Values estimated by a neural network (not simulated directly).

crystal, functional, remark, density (d) [g cm⁻³]
amorphous Ge28S35Te37, ML-r2SCAN+rVV10, a learned potential made the glass, 4.20
amorphous Hf0.67Mg0.17Al0.16OxNy (N/(N+O) = 0.32), ML-r2SCAN+rVV10, a learned potential made the glass, 8.17
amorphous Ge20Si26S54, ML-r2SCAN+rVV10, a learned potential made the glass, 2.49
amorphous Al0.75Nb0.18Si0.07O1.715, ML-r2SCAN+rVV10, a learned potential made the glass, 3.55